Surrogate-model predictions

rhombohedral LiRhO2(10-14)/tetragonal AgAlTe2(101) interface
functional: ML-r²SCAN+rVV10
work of separation: 1 J/m²

Fd-3m Ge(100) on P4/nmm BaHfN2(001)
functional: ML-r²SCAN+rVV10
work of separation: 2.1 J/m²